Estimated by a model fitted to DFT

We ran surrogate HSE06 on the nearest-neighbour configuration of the Li_Al substitutional defect and Zr on the Al sublattice in alpha-Al2O3 (R-3c) and found that its neutral-state association energy is 5.89 eV. When Fe on Si's site next to interstitial F in diamond cubic Si (Fd-3m) is calculated with ML-estimated HSE06 (remark: shallow levels aren't counted), the +1/-1 thermodynamic level below the CBM is 0.34 eV. We ran surrogate HSE06 on substitutional gallium on the hafnium sublattice next to a potassium atom occupying a zirconium site in Hf0.5Zr0.5O2 in hafnia's polar orthorhombic form, with Hf and Zr in alternate (001) planes (remark: shallow levels aren't counted) and found that its position of the -2/-4 level above the VBM is 2.21 eV. We ran surrogate HSE06 on Te on N's site next to interstitial H in wurtzite AlN (P63mc) and found that its binding energy (positive if they attract) (between neutral defects) is 3.98 eV. We ran surrogate HSE06 on the F_O-Fe_i pair in bixbyite In2O3 and found that its energy lowering upon pairing, F_O(+1) + Fe_i(+1) → F_O–Fe_i(+2) is -0.38 eV. We ran surrogate HSE06 on Ag on Ge's site next to Y on Ge's site in germanium and found that its binding energy of the complex formed via Ag_Ge(0) + Y_Ge(-1) + h⁺ → Ag_Ge–Y_Ge(0) is 0.95 eV. We ran surrogate HSE06 on the Fe_In-Hf_In pair in InGaZnO4 (P2/m) (an ordered alloy) (remark: shallow levels aren't counted) and found that its ε(+1/0) referenced to the valence band edge is 2.19 eV. When the S_As-H_i pair in c-BAs is calculated with ML-estimated HSE06, the association energy for S_As(+1) + H_i(0) → S_As–H_i(+1) is 0.58 eV. We ran ML-estimated HSE06 on the nearest-neighbour pair of a single C interstitial and Mn at an interstitial site in zinc-blende InP and found that its binding energy for E_F pinned at mid-gap is 1.37 eV. When the In_C-P_C complex in C (Fd-3m) is calculated with ML-HSE06 (remark: shallow levels aren't counted), the E(0/-2) − E_VBM is 5.27 eV. We ran surrogate HSE06 on a vacancy on the Si site paired with a Mn_i interstitial in 4H-SiC (P63mc) and found that its binding energy evaluated at the valence band's top is 3.49 eV. When the first-neighbour pair formed by a single Fe atom replacing Si and a single O interstitial in alpha-quartz SiO2 is calculated with surrogate HSE06, the binding energy for Fe_Si(0) + O_i(0) → Fe_Si–O_i(0) is 1.6 eV. When Hf_int(+4) in Y2O3 (Ia-3) (bixbyite) is calculated with surrogate r2SCAN, the migration enthalpy is 1.98 eV. When Ru in interstitial configuration with charge +2 in zinc-blende GaSb is calculated with estimated HSE06, the migration barrier is 1.12 eV. We ran ML-estimated HSE06 on Si on Ga's site next to W on Ga's site in wurtzite GaN and found that its binding energy with pair and constituents neutral is 0.13 eV. We ran ML-r2SCAN on interstitial Mn diffusion in HfO2 (Pca21) (polar orthorhombic, charge +1) and found that its kinetic barrier to long-range diffusion is 2.34 eV. When interstitially diffusing Re in charge state +3 in ZrSiO4 (zircon-type) is calculated with surrogate r2SCAN, the migration barrier is 1.37 eV. We ran surrogate HSE06 on a nearest-neighbor pair of a Zn_La substitution and a C_Al substitution in rhombohedral LaAlO3 (R-3c) (remark: shallow levels aren't counted) and found that its thermodynamic +2/+1 level above the valence band is 0.53 eV. When the Cl_O-F_i complex in MgO (Fm-3m) is calculated with ML-predicted HSE06, the binding energy (positive if they attract) (Cl_O(+1) + F_i(+1) → Cl_O–F_i(+2)) is 0.08 eV. We ran ML-estimated HSE06 on a complex of one N atom in place of a host S atom and Fe substituting for Mo at nearest-neighbour separation in bulk 2H-MoS2 (remark: shallow levels aren't counted) and found that its transition level above valence band (0/-1) is 0.34 eV. When a single F atom replacing O as a nearest neighbour of the Be-on-Zn substitution in wurtzite ZnO is calculated with ML-HSE06, the binding energy with pair and constituents neutral is 0.21 eV. When the nearest-neighbour configuration of P substituting for Si and the Na_i defect in SiGe, ordered as zinc blende (the real alloy is random) is calculated with ML-predicted HSE06, the charge-conserving binding energy for P_Si(+1) + Na_i(+1) → P_Si–Na_i(+2) is -0.38 eV. We ran surrogate r2SCAN on interstitial P diffusion in Si2N2O (Cmc21) (orthorhombic, charge 0) and found that its migration enthalpy is 0.89 eV. When F migration by the vacancy mechanism in CdTe (F-43m) (zinc-blende, on Te's site, paired with a vacancy of Te, charge +1) is calculated with ML-r2SCAN, the hopping barrier for long-range diffusion is 1.54 eV.